## (100)-oriented cubic BaScMg4 surface (space group F-43m, #216)
ML-PBEsol results
surface energy: 0.7 J/m2

## TaNbInSi3 (space group P4mm), (102) surface
ML-PBEsol results
surface energy: 1.7 J/m2

## CuScZr2Te4 (space group P-3m1), (01-13) surface
ML-r²SCAN results
surface energy: 0.6 J/m2

## (031)-oriented orthorhombic GeSeClF surface (space group Pna2_1, #33)
ML-r²SCAN results
surface energy: 0.1 J/m2

## (11-1)-oriented monoclinic Sn6As4OS surface (space group Pm, #6)
ML-r²SCAN results
surface energy: 0.3 J/m2

## SnRhP8F24 (space group Cmm2), (011) surface
ML-r²SCAN+rVV10 results
surface energy: 0.1 J/m2

## Pd2S (space group I-42d), (321) surface
ML-r²SCAN+rVV10 results
surface energy: 1.0 J/m2

## (101)-oriented tetragonal Co3Ga2O6 surface (space group I4/mmm, #139)
ML-PBEsol results
surface energy: 1.0 J/m2

## Cu4FeIn3Te8 (space group P-4), (110) surface
ML-r²SCAN+rVV10 results
surface energy: 0.5 J/m2

## Ag2HgSnO4 (space group Fmm2), (010) surface
ML-r²SCAN results
surface energy: 0.5 J/m2

## (20-1)-oriented monoclinic Ti4AgSi4 surface (space group C2/m, #12)
ML-r²SCAN results
surface energy: 1.7 J/m2

## BaIr3 (space group R-3m), (10-14) surface
ML-r²SCAN results
surface energy: 1.2 J/m2